Ta(110)/La-ended X1 oxyorthosilicate-structured La$_2$SiO$_5$(010); ML-r²SCAN+rVV10 with HSE06 band edges; electron barrier: 1.79 eV
Mo(110)/monoclinic tungsten trioxide-structured WO$_3$(010); ML-r²SCAN+rVV10 with HSE06 band edges; electron barrier: -0.13 eV
NiAl(110) on In2O3(0001) (corundum structure); ML-r²SCAN+rVV10 with HSE06 band edges; electron barrier: -0.61 eV
Tl(0001)/Ga$_2$O$_3$(01−12) (corundum type); ML-r²SCAN+rVV10 with HSE06 band edges; electron barrier: 1.00 eV
Na(110) on SrO(110) (rock salt structure); ML-r²SCAN+rVV10 with HSE06 band edges; electron barrier: 0.98 eV
TiAl(101)/X1 oxyorthosilicate-structured La$_2$SiO$_5$(−101); ML-r²SCAN+rVV10 with HSE06 band edges; electron barrier: 1.96 eV
Fe(110)/orthorhombic perovskite-structured LaScO$_3$(010); ML-r²SCAN+rVV10 with HSE06 band edges; electron barrier: 2.62 eV
Au(111) on K-ended KMgF3(001) (cubic perovskite structure); ML-r²SCAN+rVV10 with HSE06 band edges; electron barrier: 6.06 eV
Sn(100)/GeO$_2$(100) (rutile type); ML-r²SCAN+rVV10 with HSE06 band edges; electron barrier: -0.30 eV
Cd(0001)/Al$_2$O$_3$(0001) (corundum type); ML-r²SCAN+rVV10 with HSE06 band edges; electron barrier: 4.86 eV
Ru(0001)/thortveitite-structured Y$_2$Si$_2$O$_7$(111); ML-r²SCAN+rVV10 with HSE06 band edges; electron barrier: 2.48 eV
TiAl(101) on Y2SiO5(001) (X2 oxyorthosilicate structure); ML-r²SCAN+rVV10 with HSE06 band edges; electron barrier: 2.40 eV
Rh(001)/β-NaFeO2-structured LiGaO$_2$(100); ML-r²SCAN+rVV10 with HSE06 band edges; electron barrier: 1.98 eV
Zn(0001) on MgF2(101) (rutile structure); ML-r²SCAN+rVV10 with HSE06 band edges; electron barrier: 2.88 eV
Al(001)/zircon-structured ZrSiO$_4$(100); ML-r²SCAN+rVV10 with HSE06 band edges; electron barrier: 1.48 eV
CuAu(101)/fluorite-structured SrF$_2$(110); ML-r²SCAN+rVV10 with HSE06 band edges; electron barrier: 4.39 eV
TiN(001)/ZrO$_2$(001) (baddeleyite type); ML-r²SCAN+rVV10 with HSE06 band edges; electron barrier: 0.87 eV
Ga(010)/scheelite-structured BaWO$_4$(101); ML-r²SCAN+rVV10 with HSE06 band edges; electron barrier: 2.83 eV
CuAu(101)/rock salt-structured SrO(001); ML-r²SCAN+rVV10 with HSE06 band edges; electron barrier: 2.77 eV
CuAu(101) on Nb2O5(111) (B-type pentoxide structure); ML-r²SCAN+rVV10 with HSE06 band edges; electron barrier: 0.66 eV
Ir(111)/scheelite-structured CaWO$_4$(112); ML-r²SCAN+rVV10 with HSE06 band edges; electron barrier: 1.91 eV
W(110) on LiF(001) (rock salt structure); ML-r²SCAN+rVV10 with HSE06 band edges; electron barrier: 5.97 eV
AgMg(110)/wurtzite-structured BeO(10−10); ML-r²SCAN+rVV10 with HSE06 band edges; electron barrier: 4.57 eV
Cr(110)/rock salt-structured SrO(110); ML-r²SCAN+rVV10 with HSE06 band edges; electron barrier: 0.90 eV
CuPd(110)/K-ended cubic perovskite-structured KMgF$_3$(001); ML-r²SCAN+rVV10 with HSE06 band edges; electron barrier: 5.57 eV
Ce(001) on BaO(110) (rock salt structure); ML-r²SCAN+rVV10 with HSE06 band edges; electron barrier: -0.17 eV
W(110) on CaWO4(112) (scheelite structure); ML-r²SCAN+rVV10 with HSE06 band edges; electron barrier: 1.26 eV
Sn(100)/matlockite-structured LaOBr(001); ML-r²SCAN+rVV10 with HSE06 band edges; electron barrier: 1.50 eV
Au(111)/monoclinic tungsten trioxide-structured WO$_3$(001); ML-r²SCAN+rVV10 with HSE06 band edges; electron barrier: 0.41 eV
Bi(0001)/orthorhombic perovskite-structured CaTiO$_3$(100); ML-r²SCAN+rVV10 with HSE06 band edges; electron barrier: 0.49 eV
NiAl(110)/lithiophosphate-structured Li$_3$PO$_4$(010); ML-r²SCAN+rVV10 with HSE06 band edges; electron barrier: 4.18 eV
Tl(0001) on CaF2(110) (fluorite structure); ML-r²SCAN+rVV10 with HSE06 band edges; electron barrier: 3.91 eV